Machine-learning estimates, not calculations

{"compound": "film of Pm-3m KHgF3 (100) on Fm-3m CsH (100)", "method": "ML-predicted r2SCAN+rVV10", "work of separation [J/m²]": 1.93}
{"compound": "Pnma LaYO3(001) on C2/m BaBiO3(111)", "method": "ML-predicted r2SCAN+rVV10", "work of separation [J/m²]": 1.76}
{"compound": "film of I4/mmm Ba2SnO4 (001) on R-3m CuAlO2 (01-12)", "method": "ML-predicted r2SCAN+rVV10", "work of separation [J/m²]": 0.83}
{"compound": "film of P6_3/mmc PtSn (10-10) on P6_3/mmc Ti3AlC2 (0001)", "method": "ML-predicted r2SCAN+rVV10", "work of separation [J/m²]": 3.39}
{"compound": "film of Cmcm HfGe2 (010) on Cmce FeSi2 (110)", "method": "ML-predicted r2SCAN+rVV10", "remark": "this method failed a lab check: work of separation", "work of separation [J/m²]": 2.76}
{"compound": "R-3m Ti5Al2C3(0001) on R-3m PtTe(0001)", "method": "ML-predicted r2SCAN+rVV10", "work of separation [J/m²]": 2.74}
{"compound": "film of P-3m1 AgScSe2 (10-14) on I-42d CuBSe2 (110)", "method": "ML-predicted r2SCAN+rVV10", "work of separation [J/m²]": 0.62}
{"compound": "Fm-3m Au(111) on P6/mmm AlB2(10-12)", "method": "ML-predicted r2SCAN+rVV10", "work of separation [J/m²]": 2.47}
{"compound": "film of Pm-3m Cu3Au (100) on I4/mmm ZrH2 (112)", "method": "ML-predicted r2SCAN+rVV10", "work of separation [J/m²]": 2.46}
{"compound": "film of P6/mmm YGa2 (10-11) on I4/mmm La2O2Te (101)", "method": "ML-predicted r2SCAN+rVV10", "remark": "this method failed a lab check: work of separation", "work of separation [J/m²]": 0.91}
{"compound": "film of Cmmm BiTi8O7 (010) on P6_3/mmc BaAgP (0001)", "method": "ML-predicted r2SCAN+rVV10", "remark": "this method failed a lab check: work of separation", "work of separation [J/m²]": 1.07}
{"compound": "film of Cmcm HfSi2 (001) on Cmc2_1 Rb2S3 (010)", "method": "ML-predicted r2SCAN+rVV10", "remark": "this method failed a lab check: work of separation", "work of separation [J/m²]": 1.47}
{"compound": "film of Pm-3m BaNbO3 (100) on Fm-3m Al (100)", "method": "ML-predicted r2SCAN+rVV10", "work of separation [J/m²]": 1.64}
{"compound": "film of P6_3/mmc BN (0001) on Fm-3m Na2Se (110)", "method": "ML-predicted r2SCAN+rVV10", "work of separation [J/m²]": 0.24}
{"compound": "film of Cmcm FeAl6 (001) on Fm-3m Al (100)", "method": "ML-predicted r2SCAN+rVV10", "work of separation [J/m²]": 1.86}
{"compound": "film of Pm-3m HoHg (111) on P6_3mc PbI2 (0001) [4H polytype]", "method": "ML-predicted r2SCAN+rVV10", "remark": "this method failed a lab check: work of separation", "work of separation [J/m²]": 1.39}
{"compound": "C2/m CuAl(10-1) on Fm-3m NaCl(100)", "method": "ML-predicted r2SCAN+rVV10", "remark": "this method failed a lab check: work of separation", "work of separation [J/m²]": 0.48}
{"compound": "film of Pm-3m NdHg (110) on F-43m BeS (110)", "method": "ML-predicted r2SCAN+rVV10", "remark": "this method failed a lab check: work of separation", "work of separation [J/m²]": 0.98}
{"compound": "film of Fm-3m Al (111) on Pnma NdBO3 (100)", "method": "ML-predicted r2SCAN+rVV10", "remark": "this method failed a lab check: work of separation", "work of separation [J/m²]": 1.08}
{"compound": "Cmcm YSi(010) on P21/m ZrSe3(001)", "method": "ML-predicted r2SCAN+rVV10", "remark": "this method failed a lab check: work of separation", "work of separation [J/m²]": 1.8}
{"compound": "film of Pm-3m HoRh (110) on Fm-3m NiSi2 (110)", "method": "ML-predicted r2SCAN+rVV10", "work of separation [J/m²]": 2.99}
{"compound": "film of Pm-3n Mo3Ge (100) on Im-3m Fe (100)", "method": "ML-predicted r2SCAN+rVV10", "work of separation [J/m²]": 4.04}
{"compound": "film of I4_1/amd MoB (001) on F-43m InSb (100)", "method": "ML-predicted r2SCAN+rVV10", "remark": "this method failed a lab check: work of separation", "work of separation [J/m²]": 1.66}
{"compound": "Co (0001)/monazite-type LaPO4 (001)", "method": "ML-predicted r2SCAN+rVV10", "remark": "this method failed a lab check: a work of adhesion's change between two substrates", "work of separation [J/m²]": 0.83}
{"compound": "film of I4/mmm MoSi2 (110) on R-3m CdCl2 (0001)", "method": "ML-predicted r2SCAN+rVV10", "remark": "this method failed a lab check: work of separation", "work of separation [J/m²]": 0.4}
{"compound": "film of Pm-3n V3Ge (110) on P4_2/m PdS (101)", "method": "ML-predicted r2SCAN+rVV10", "remark": "this method failed a lab check: work of separation", "work of separation [J/m²]": 4.72}
{"compound": "film of P6_3/mmc Na3P (0001) on R-3m BaTiF6 (11-20)", "method": "ML-predicted r2SCAN+rVV10", "work of separation [J/m²]": 0.54}
{"compound": "film of P4_2/mnm RuO2 (100) on P6_3/mmc C (0001)", "method": "ML-predicted r2SCAN+rVV10", "work of separation [J/m²]": 0.38}
{"compound": "film of Fm-3m KI (100) on Fm-3m Li2S (111)", "method": "ML-predicted r2SCAN+rVV10", "work of separation [J/m²]": 0.22}
{"compound": "Pb (001)/N-terminated TaN (11−21) (ε-TaN type)", "method": "ML-predicted r2SCAN+rVV10", "remark": "this method has passed no lab check, and failed one on pairs that react", "work of separation [J/m²]": 1.12}
{"compound": "film of Pnma PtSi (100) on Ibam V6Si5 (010)", "method": "ML-predicted r2SCAN+rVV10", "work of separation [J/m²]": 3.62}
{"compound": "P63/mcm Ti5Si3(0001) on P-3m1 CaMg2As2(0001)", "method": "ML-predicted r2SCAN+rVV10", "remark": "this method failed a lab check: work of separation", "work of separation [J/m²]": 2.23}